Surrogate-model predictions for known or invented materials (not simulated directly):

Q: What does ML-r²SCAN+rVV10 give for CsAgBeCl₄ [P321] (remark: without LO-TO splitting)?
A: The ω_max(Γ) is 582 cm-1.